Source of all values: a machine-learned model estimating the named method's output, not calculations or measurements. Some random noise has been added.

Our ML-estimated r2SCAN estimate of the relaxed separation energy per unit area for Au(001) on NiGe(011) (MnP structure) with C at a dose of 3.7e14 cm^-2 between them (remark: not checked against measurements) is 1.6 J/m².
For the Se3V cluster in silicon after capturing the Pd_i defect, the ML-estimated HSE06 trapping energy (energy released when the neutral cluster binds one more neutral interstitial) is 1.58 eV.
ML-estimated HSE06 puts the pair stabilization energy (energy saved by combining two neutral defects into a neutral complex) for a defect pair in SiGe with the Pd-on-Si substitution next to an interstitial Fe atom at 1.78 eV.
In this work, the pair binding energy for an extra Zn atom between lattice sites and a substitutional C atom side by side in Ge (Fd-3m) (remark: all defects neutral) at the ML-estimated HSE06 level is 0.39 eV.
Method: ML-estimated HSE06; property: binding energy (drop in energy from two distant neutral defects to one neutral pair); structure: Ti occupying one B site immediately neighbouring a single B vacancy in BN (P63/mmc); value: about 6.02 eV.
Based on ML-estimated r2SCAN+rVV10, the work of separation (relaxed, with the impurity staying on whichever surface gives the lower energy) for the La(111)/fluorite-type CaF2(110) interface with Ti at a coverage of 1.50 ML (remark: this method failed a lab check: a work of adhesion's change between two substrates) is estimated at about 1.2 J/m².
System: substitutional C on the O site adjacent to Na at an interstitial site in Cu2O (Pn-3m); functional: ML-estimated HSE06; neutral-pair binding energy (positive when the pair is more stable than its separate neutral parts): 1.5 eV.
We report the ML-estimated r2SCAN+rVV10 work of adhesion (energy per area to part the interface into relaxed surfaces, leaving the impurity where the energy is lower) for the interface between Rh(001) and La2O3(0001) (A-type sesquioxide structure) containing an amount of H equivalent to 0.60 ML (remark: this method failed a lab check: a work of adhesion's change between two substrates) as about 1.1 J/m2.
The predicted work of separation (relaxed, with the impurity staying on whichever surface gives the lower energy) for Al(001)/rock salt-type HfC(110) with 7.7 N atoms per square nanometre between film and substrate (remark: not checked against measurements), using ML-estimated r2SCAN, is 2.6 J/m².
